Approximate values: calculated results with some random noise added.

The valence band discontinuity ΔE_v (positive if higher in GdGaO₃) for Pnma GdGaO3(100) on P63/mmc LiO(11-20) (remark: 4f levels left out), according to approximate r²SCAN+rVV10 with HSE06 band edges, is -0.8 eV.
For the valence band discontinuity ΔE_v (positive if higher in GaS) for a GeBi₂Te₄/GaS heterobilayer (remark: this method failed a lab check: barrier for holes), the approximate r²SCAN+rVV10 with HSE06 band edges value is about -1.2 eV.
In the case of diffusion of the N(O)-Vac(O) complex in rutile tin dioxide (q=+1), the migration energy barrier along the [0 0 1] direction from approximate r²SCAN is 1.9 eV.
Going by approximate r²SCAN (Ansatz, on VASP's structure), the E_seg (bulk → site) for Ga for Si in plane 2 (site 2, with 2 Ge and 2 Si as neighbours) at a contact of amorphous Ti0.50(Si,Ge)0.50 on Si0.5Ge0.5, sample 3 should be about -0.68 eV.
For O_i at the Ge/Si(110) heterointerface (1.59×10¹⁴ per cm²), we find the approximate HSE segregation energy from bulk Ge to be about -1.65 eV.
In approximate r²SCAN, the transition level ε(3+/2+) measured from the VBM associated with a defect pair of tungsten at the hafnium position and hydrogen in an interstitial position (W(Hf)–Hᵢ) in monoclinic hafnium oxide (P2₁/c) is 2.13 eV.
Next is a defect pair of boron at the aluminum position and hafnium at the aluminum position (B(Al)–Hf(Al)) in wurtzite aluminum nitride, where approximate PBE0 puts the binding energy of the complex for B(Al) (q = 0) + Hf(Al) (q = -1) → (B(Al)–Hf(Al)) (q = -1) (isolated defects minus complex) at 1.06 eV.
We consider the B impurity occupying Si site 1 in the amorphous Y₀.₃₃Si₀.₆₇ contact film on Si (sample 4, neighbouring atoms: 1 Y and 3 Si), for which the approximate HSE06+SOC E_seg (bulk → site) is -0.78 eV.
What does approximate r²SCAN+rVV10 give for the ideal work of separation (W_sep) of trigonal HfS₂ (0001)/InSe (0001) (P-6m2)? 0.1 J m-2.
System: a vacancy of O next to a vacancy of O in rutile GeO2 (P42/mnm); functional: approximate HSE; binding energy of the complex for neutral pair from neutral constituents (isolated defects minus complex): about 0.9 eV.
System: a defect pair of beryllium at the gallium position and zinc at the gallium position (Be(Ga)–Zn(Ga)) in zinc-blende gallium arsenide (F-43m); functional: approximate HSE; binding energy of the complex for neutral pair from neutral constituents (isolated defects minus complex): about -0.25 eV.
Going by approximate r²SCAN (Ansatz, on a learned potential's structure, mesh ang: 32), the segregation energy per defect for a Σ5(210) grain boundary in Cu with S in hole 1 should be about -1.5 eV.
Note that the approximate r²SCAN+rVV10 with HSE06 band edges conduction band discontinuity ΔE_c (positive if higher in ZrO₂) for t-ZrO₂ (101) deposited on orthorhombic Ag₂GeS₃ (100) is 2.2 eV.
Approximate r²SCAN | Co migration by the interstitial mechanism in TiO2 (I41/amd, anatase, charge +3, unpaired electrons: 2) | 3D migration barrier | about 0.91 eV
Evaluating the Schottky barrier Φ_p for NbH2 on 6H-SiC(000-1) (remark: this method failed its lab check) with approximate r²SCAN with HSE06 band edges gives 2.04 eV.
Note that the approximate HSE binding energy of the complex for neutral pair from neutral constituents (isolated defects minus complex) for a defect pair of silicon at the hafnium position and hydrogen in an interstitial position (Si(Hf)–Hᵢ) in HfZrO₄ (HZO) (Pc, an ordered alloy) is 0.43 eV.
The approximate HSE migration barrier in the (0 0 1) plane for chlorine hopping between interstitial positions in tetragonal tin monoxide (q=+1) is 1.11 eV.
Entry for palladium in ruthenium at 500 K: approximate r²SCAN GB segregation free energy = -0.46 eV.
